# Estimates from a network trained on simulations for possibly hypothetical materials (not first-principles results)

ordered Sr3As0.5P1.5 (P21/c), (010) surface plane | ML-DFT-r2SCAN | IP: 2.90 eV
barium oxide (100) (Fm-3m)/silver gallium telluride (110) (I-42d) heterointerface | ML-r²SCAN+rVV10 with HSE06 band edges | valence band step from AgGaTe2 to BaO: -1.02 eV
RbB4CN3 (P-6m2), (10-11) surface plane | ML-r²SCAN+rVV10 | surface energy σ: 1.53 J/m²
Sr2BiO3I (P4/nmm), (102) surface plane | ML-r²SCAN+rVV10 | IP: 4.42 eV
La2O3-Ta2O5-HfO2-Al2O3 glass (33.3 mol% Ta2O5, 24.6 mol% HfO2 and 1.8 mol% Al2O3, balance La2O3) | ML-r²SCAN+rVV10 (remark: a learned potential made the glass) | density (d): 7.36 g/cm³
TlIn3Ga2P6 (Pmc21) | ML-GW (G0W0@r²SCAN) | predicted band gap: 1.35 eV
Pt, isolated Rh solute atom | ML-DFT-r2SCAN | dissolution energy from the elemental solute: -0.20 eV
Si0.46Al0.35Hf0.19O1.07N0.5 glass | ML-r²SCAN+rVV10 (remark: a learned potential made the glass) | modulus of elasticity in tension: 148 GPa
clinosafflorite (CoAs2) | ML-DFT-HSE06 | predicted band gap: 0.47 eV
copper(111) in contact with Sr-terminated orthorhombic perovskite-structured strontium zirconate (101) | ML-r²SCAN+rVV10 with HSE06 band edges | n-type Schottky barrier height: 1.99 eV
La3Sc2O10 (C2/m) | ML-r²SCAN+U (remark: without LO-TO splitting) | top zone-centre optical mode: 953 cm⁻¹
Sr3Ca3Ge2HN (P-1) | ML-r²SCAN+rVV10 | predicted band gap: 0.61 eV
CaPa3Al3HgO14 (Cm) | ML-HSEsol (remark: without LO-TO splitting) | top zone-centre optical mode: 807 cm⁻¹
CoAl2Se4 (Fd-3m) | ML-r²SCAN+rVV10 | hole effective mass mp*: 0.88 m₀
Ag2Ti(VO4)2 (P-3) | ML-DFT-r2SCAN | compression modulus: 82 GPa
Cmce Bi2TeO6(010) on Pnma CaZrO3(010) | ML-r²SCAN+rVV10 (remark: this method failed a lab check) | work of separation: 2.09 J/m²